compound, symmetry, system, theory, remark, result
(SiO2)0.632(B2O3)0.123(GeO2)0.199(Li2O)0.047 glass, -, -, ML-r2SCAN+rVV10, a learned potential made the glass, energy of formation -2.62 eV/atom
Y5Au2In(101) slab, I4/mcm, -, ML-RPBE, -, DFT-RPBE adsorption energy E_ads of N -2.54 eV
SrTa2V2O11(021) slab, Cc, from the bulk band edges, ML-r2SCAN, -, VBM depth below vacuum 8.40 eV
Sb, R-3m, dilute Pt solute, ML-r2SCAN+rVV10, -, solution energy relative to the elemental solute 0.11 eV
CsHo(CO3)2, C2/c, -, ML-HSE06, 4f levels left out, predicted E_gap 6.19 eV
ordered Hf0.5Zr0.5Fe, Cmcm, -, "ML-r2SCAN, quasi-harmonic to first order", -, mean linear thermal expansion coefficient at 300 K from r2SCAN 8.1 ×10⁻⁶ K⁻¹
C8H12MgN2O8, P21/c, -, ML-r2SCAN+rVV10, -, conduction-band effective mass 7.0 m₀
AmInB4O9, P21/c, -, ML-r2SCAN, -, high-frequency dielectric constant 3.65
PtSn2/AlGaAs2 (110), -, -, ML-r2SCAN with HSE06 band edges, this method failed a lab check, Schottky barrier Φn 1.03 eV
NaBNH5, Pbca, -, ML-r2SCAN+rVV10, -, rigidity modulus 9.1 GPa
Si0.8Ba0.11Hf0.09O1.046N0.563 glass, -, -, ML-r2SCAN with HSE06's shift, a learned potential made the glass; this method failed a lab check, predicted Tauc optical gap 4.62 eV
Pm-3n V3Sn(111) on R3m Sb2TeSe2(0001), -, -, ML-r2SCAN+rVV10 with HSE06 band edges, this method failed a lab check, Schottky barrier Φn 0.01 eV
LaAl0.5Y0.5O3/LaScO3 on BiSc0.75Lu0.25O3(001), -, -, an ML model of a dielectric-dependent hybrid + spin-orbit coupling, this method failed a lab check, conduction-band edge of LaScO3 above that of LaAl0.5Y0.5O3 -0.50 eV
Y2Ti2O7 (110) (Fd-3m) deposited on ZnSiAs2 (100) (I-42d), -, -, ML-r2SCAN+rVV10, this method failed a lab check, interface separation energy 0.61 J/m²
double-layer CuC3NH4I, -, -, ML-r2SCAN+rVV10, this method failed a lab check, separation work 0.224 J/m²
Cs2Se2, P-62m, -, ML-r2SCAN+rVV10, without LO-TO splitting, highest-frequency Γ mode without LO–TO splitting 252 cm-1
CaPt7Sb2P2, I4/mmm, -, ML-r2SCAN, -, predicted E_gap 0.00 eV
LuYAl6, P4/mmm, -, ML-r2SCAN, -, Drude plasma frequency 5.86 eV
amorphous P95Si5 oxide, -, -, ML-r2SCAN, a learned potential made the glass, static dielectric constant ε0 5.24
SrSm2O4, Fd-3m, -, ML-r2SCAN, -, high-frequency dielectric constant 3.62
SrZnGa2S5, P212121, -, ML-r2SCAN, -, predicted E_gap 2.91 eV
GaSb(11-20) slab, P63mc, -, ML-r2SCAN, -, VBM depth below vacuum 4.70 eV
IrRuNb, Pnma, "Ru–Ir exchange defect, charge: 0", ML-r2SCAN, -, formation energy of a close antisite pair -0.15 eV
Hg2SiTe4, I-42m, -, ML-G0W0 with spin-orbit coupling, -, predicted E_gap 1.25 eV
ZnAl2GeN4, I-42m, H at an interstitial site, "an ML model of the study of a defect (r2SCAN, against HSE06's band edges)", further charges may be stable, defect formation energy at mid-gap under the most favorable growth conditions 1.69 eV
film of Mg (0001) on YB2 (10−11), -, -, ML-r2SCAN+rVV10, this method failed a lab check, work of interfacial separation per unit area 1.70 J/m²
RbNaMgCl4, P21/m, -, ML-r2SCAN+rVV10, -, hole effective mass mp* 2.23 m₀
Pb5La2S8(100) slab, C2/m, -, ML-r2SCAN+rVV10, -, surface formation energy 0.36 J/m²
"largely disordered Os3La deposited on a-ZrO2, interfacial oxygen 7 nm⁻²", -, -, ML-r2SCAN, a learned potential made the glass; this method failed a lab check, WF_eff 3.94 eV
ordered AlAs0.5P0.5, P-4m2, "vacancy-mediated Al self-diffusion, ion charge: 3, path: the easiest", ML-r2SCAN on a learned potential's paths, -, migration energy barrier 1.66 eV
Pd4AuZn5, P4/mmm, -, ML-r2SCAN, -, intrinsic resistivity at 300 K 6.0 uOhm cm
Ti57Nb43 glass (at.%), -, -, ML-r2SCAN, a learned potential made the glass, mass per unit volume 6.28 g/cm^3